Estimates only: a machine-learned model predicted what each named method would give, and no value below is a calculation or measurement. Some random noise has been added.

According to ML-estimated r2SCAN+rVV10, the relaxed interfacial work of separation for the Y(0001)-on-Ta-ended Ta2B(001) (CuAl2 structure) interface carrying C at a dose of 3.7e14 cm^-2 (remark: this method has passed no lab check, and failed one on pairs that react) equals 3.21 J/m2.
Entry for an interface holding 7.5e14 atoms/cm² of P between CuPd(110) and Hf-ended SrHfO3(101) (orthorhombic perovskite structure) (remark: this method failed a lab check: a work of adhesion's change between two substrates): ML-estimated r2SCAN+rVV10 relaxed separation energy per unit area = 0.83 J/m2.
Going by ML-estimated r2SCAN, the segregation energy for the Be_Si substitutional defect at an interface site in the Y/Si(110) stack (remark: an idealized interface) should be -2.1 eV.
Based on ML-estimated r2SCAN+rVV10, the work of separation for Cr(110)/TiB(101) (FeB structure) with H at 2/3 monolayer coverage between film and substrate (remark: this method has passed no lab check, and failed one on pairs that react) is estimated at 2.38 J/m².
The ML-estimated r2SCAN functional places the segregation energy for a single Nb interstitial at the Si(110) face beneath a layer of Ru (remark: an idealized interface) at about -2.8 eV.
The pair binding energy for one Zr atom in an interstitial position and a single Ta atom replacing Sn side by side in rutile SnO2 (remark: all defects neutral), according to ML-estimated HSE06, is about -0.3 eV.
With the ML-estimated r2SCAN functional, the dopant segregation energy (positive if the dopant prefers the semiconductor interior to every interface site) for an interface between Zr2Si and SiGe(001) containing the N-on-Si substitution (remark: an idealized interface) works out to -4.6 eV.
Result for the Mo3Ge/Ge(111) interface with one C atom in place of a host Ge atom (remark: an idealized interface), ML-estimated r2SCAN level, energy of segregation (dopant at the optimal interface site minus dopant in the semiconductor): -1.93 eV.
Going by ML-estimated HSE06, the incremental binding energy (separate cluster and interstitial minus the combined complex, all neutral) for an extra Nb atom between lattice sites added to the dopant-decorated vacancy CV in germanium should be about 4.8 eV.
If ML-estimated HSE06 is used for a vacant site bordered by three Te and one Be in substitutional positions in Ge, the resulting total binding energy (neutral cluster relative to all its separate neutral parts, positive if bound) is 7.9 eV.
Checked the ML-estimated r2SCAN interfacial segregation energy (energy at the preferred interface site, taking the semiconductor interior as zero) for an interstitial Ta atom at the Ge(001) face beneath a layer of PdCu (relaxed from COD 9008813) (remark: an idealized interface) and got -2.60 eV.
